Approximate values from a learned model (not simulated directly):

Calculations on Hf3Co2Rh (space group P4/mmm) with ML-r2SCAN yield a plasma frequency of 4.18 eV.
Calculations on Hf2TiC4N (space group R-3m) with ML-r2SCAN yield a formation energy of -0.81 eV/atom.
Calculations on the tetragonal zirconium germanate (001)/tetragonal AlInP2 (100) [zincblende (110)] heterointerface with ML-r2SCAN+rVV10 with HSE06 band edges yield a valence offset (film less substrate) of -3.36 eV.
Calculations on Ca6N2Se3 (space group R-3c) with ML-r2SCAN yield a mean electron effective mass of 0.44 m_e.
Calculations on amorphous Cu73P27 with ML-r2SCAN (remark: a learned potential made the glass) yield a formation energy of 0.03 eV/atom.
With ML-r2SCAN, we obtain for La3Ru2Cu (space group P4/mmm) a plasma frequency of 3.70 eV.
Calculations on the (012) surface of MgCrIn (space group Fdd2) with ML-r2SCAN yield a work function of 3.91 eV.
With ML-r2SCAN+rVV10, we obtain for the ScAgP2S6 homobilayer (remark: this method failed a lab check) a work of separation of 0.242 J/m².
Calculations on Cd0.8125Mg0.1875Se/InAs0.25P0.75 on GaSb(001) with ML-HSE06 + spin-orbit coupling (remark: this method failed a lab check) yield an electron barrier from the first layer into the second of -0.15 eV.
Calculations on a H_i center in iron trigallide (FeGa3) (space group P4_2/mnm) (in the growth limit that most favours this defect) with ML-r2SCAN with HSE06 band edges (remark: further charges may be stable) yield a formation energy with Fermi level in mid gap of 0.87 eV.
With ML-r2SCAN with HSE06 band edges, we obtain for a H_i center in calcium thiogallate (CaGa2S4) (space group Fddd) (in the growth limit that most favours this defect) (remark: further charges may be stable) a formation energy with Fermi level in mid gap of 1.83 eV.
Calculations on a Sb_N center in BaSi6N8 (space group Imm2) (in the growth limit that most favours this defect) with ML-r2SCAN with HSE06 band edges (remark: further charges may be stable) yield a formation energy with Fermi level in mid gap of 3.75 eV.
Calculations on the amorphous alumina/crystalline In3VC4 interface, interfacial oxygen 2 nm⁻² with ML-r2SCAN (remark: a learned potential made the glass) yield a unrelaxed work of separation of 2.04 J/m².
With ML-HSE06, we obtain for Be8GeSi2As2Se7 (space group Pm) an estimated band gap of 1.57 eV.
With ML-r2SCAN, we obtain for Ca2TaN3 (space group Cmc2_1) a hole mass of 2.49 m_e.
Calculations on the mercury telluride/gallium antimonide heterojunction, coherently strained to (001)-oriented CdTe with ML-HSE06 + spin-orbit coupling (remark: this method failed a lab check) yield a hole barrier from the first layer into the second of -0.32 eV.
With ML-r2SCAN, we obtain for a neutral V_N center in TlNi15Th16N32 (space group I4/m) (nitrogen-rich environment) a formation energy of 0.23 eV.
With ML-r2SCAN, we obtain for crystalline Zn3TiN4 on amorphous Al2O3 (remark: a learned potential made the glass) a unrelaxed work of separation of 2.04 J/m².
With ML-r2SCAN+rVV10 with HSE06 band edges, we obtain for P4/mmm BaNb7O9(001) on Fdd2 Ba3P4(010) (remark: this method failed a lab check) an electron barrier of 0.37 eV.
With ML-r2SCAN, we obtain for amorphous Co54Si21B20Ta5 (remark: a learned potential made the glass) a formation energy of -0.16 eV/atom.
Calculations on Sr3In2TeO9 (space group P-3m1) with ML-r2SCAN+U and HSE06 yield an electronic permittivity of 3.77.
With ML-r2SCAN+rVV10, we obtain for SiO2–La2O3–ZrO2 glass (47.6 mol% SiO2, 19 mol% La2O3, 33.3 mol% ZrO2) (remark: a learned potential made the glass) a Young's modulus of 87 GPa.
With ML-r2SCAN+rVV10, we obtain for amorphous Ge18Si18As6Bi58 (remark: a learned potential made the glass) a formation energy of 0.14 eV/atom.
Calculations on silicon (111) with a palladium overlayer with ML-r2SCAN with HSE06 band edges (remark: this method failed a lab check) yield an electron barrier of 0.58 eV.